Estimates for ideal, clean interfaces

Fm-3m Rh(111) on P4/mmm TiAl(001) by ML-estimated r²SCAN+rVV10 => work of interfacial separation 6.33 J/m²